Machine-learning estimates for known or invented materials.

1. tetragonal GdFe4Al8 (102) (I4/mmm, No. 139): ML-r²SCAN surface formation energy 1.81 J/m2
2. hexagonal cobalt (Co) (P6_3/mmc, No. 194), isolated Ge solute atom: ML-r²SCAN solution energy relative to the elemental solute -0.29 eV
3. amorphous SiO2 with a Ru3Y metal gate: ML-r²SCAN (remark: a learned potential made the glass) unrelaxed work of adhesion 1.87 J/m2
4. a-Se39Sb24Ge23S14: an ML model of a learned potential density (d) 4.63 g/cm³